Learned estimates of DFT results for known or invented materials (not first-principles results).

When amorphous Co82Mg18 (at.%) is calculated with ML-r2SCAN (remark: a learned potential made the glass), the per-atom formation energy is 0.09 eV atom⁻¹.